Estimated by a model fitted to DFT

| Formula | Method | Remark | Work of separation W_sep [J m⁻²] |
|---|---|---|---|
| Pm-3n Nb3Pt(111) on P-3m1 Ta2C(01-11) | surrogate r2SCAN+rVV10 | - | 3.98 |
| Fm-3m LaSe(100) on P63/mmc Pt2B(0001) | surrogate r2SCAN+rVV10 | - | 2.69 |
| Li(110) on WO3(010) (monoclinic tungsten trioxide structure) | surrogate r2SCAN+rVV10 | this method failed a lab check: a work of adhesion's change between two substrates | 2.69 |
| anti-ThCr2Si2-type La₂BiO₂ (101)/cubic ScN (100) stack | surrogate r2SCAN+rVV10 | this method failed a lab check: work of separation | 0.94 |
| cubic ScAs (100)/tetragonal FeGa₃ (001) stack | surrogate r2SCAN+rVV10 | this method failed a lab check: work of separation | 1.1 |
| P4/mmm NbRu(101) on F-43m ScAuSn(100) | surrogate r2SCAN+rVV10 | this method failed a lab check: work of separation | 2.89 |
| cubic SrHg (100)/tetragonal Hf₅Te₄ (100) stack | surrogate r2SCAN+rVV10 | - | 0.98 |
| B2 HoRh (110)/tetragonal Zr₃Te (110) stack | surrogate r2SCAN+rVV10 | - | 3.19 |
| A15 Nb₃Au (111)/bcc Nb (110) stack | surrogate r2SCAN+rVV10 | - | 4 |
| orthorhombic Sc₂Se₃ (001)/rock-salt NaI (110) stack | surrogate r2SCAN+rVV10 | - | 0.44 |
| orthorhombic CuTe (001)/monoclinic Y₂SiO₅ (111̄) stack | surrogate r2SCAN+rVV10 | this method failed a lab check: work of separation | 0.37 |
| cubic CoGa (111)/C49 ZrSi₂ (001) stack | surrogate r2SCAN+rVV10 | - | 4.14 |